Surrogate-model predictions

surrogate r²SCAN+rVV10 predicts that a Pnma PtSi (101)/Pm$\bar{3}$m YbPd (111) junction has a work of separation of 3.06 J/m².
surrogate r²SCAN+rVV10 gives Cmcm CaSO4(001) on I-42m Cu2ZnSiTe4(103) a work of separation of 0.28 J/m².
surrogate r²SCAN+rVV10 gives a Pm$\bar{3}$m Ti$_{3}$InN (100)/P2$_{1}$3 RuGe (100) junction (remark: this method failed a lab check: work of separation) a work of separation of 3.52 J/m².
surrogate r²SCAN+rVV10 gives a Pnnm CuSe$_{2}$ (001)/P6/mmm AlB$_{2}$ (0001) junction a work of separation of 2 J/m².
surrogate r²SCAN+rVV10 predicts that a Fm$\bar{3}$m Ag (110)/Fm$\bar{3}$m Li$_{2}$Se (110) junction (remark: this method failed a lab check: work of separation) has a work of separation of 0.91 J/m².
surrogate r²SCAN+rVV10 gives a Fm$\bar{3}$m ZrN (100)/I4/mcm W$_{2}$B (101) junction a work of separation of 3.29 J/m².
surrogate r²SCAN+rVV10 gives Fd-3m LaNi2(110) on Ia-3 Y2O3(110) (remark: this method failed a lab check: work of separation) a work of separation of 1.75 J/m².
surrogate r²SCAN+rVV10 gives Fm-3m Th(111) on Pm-3m ThTe(110) a work of separation of 1.82 J/m².